Estimated by a model fitted to DFT

[estimated HSE06] α-quartz SiO2, Na_Si-O_i complex: binding energy (positive if they attract) (Na_Si(+1) + O_i(0) → Na_Si–O_i(+1)) = 3.09 eV
[ML-HSE06] α-Al2O3 (R-3c), complex of Li substituting for Al and a single C atom replacing Al at nearest-neighbour separation (remark: shallow levels aren't counted): ε(-5/-7) − E_V = 7.91 eV
[ML-estimated HSE06] InGaZnO4 (P2/m), nearest-neighbor pair of hafnium substituting for gallium and aluminum at an indium site, an ordered alloy: complex binding energy with E_F at the conduction band's bottom = 0.14 eV
[ML-estimated HSE06] β-Ga2O3, Re(i) in charge state +3: migration barrier = 1.32 eV
[ML-HSE06] hexagonal GaN, Ni atom at an interstitial site beside Mn on the Ga site: binding energy for Mn_Ga(-1) + Ni_i(+1) → Mn_Ga–Ni_i(0) = 1.29 eV
[surrogate r2SCAN] W (Im-3m), S migration by the vacancy mechanism, bcc, on W's site, paired with a vacancy of W: activation energy for migration = 1.92 eV
[ML-HSE06] zinc-blende GaAs, Al on Ga's site next to a vacancy of Ga: binding energy (positive if they attract) (Al_Ga(0) + v_Ga(-3) → Al_Ga–v_Ga(-3)) = 0.03 eV
[ML-DFT-HSE06] zinc-blende SiGe (F-43m, No. 216), substitutional vanadium impurity at the Si site paired with a Si vacancy, alloy with ordered site occupancy (remark: shallow levels aren't counted): transition level above valence band (-1/-2) = 0.81 eV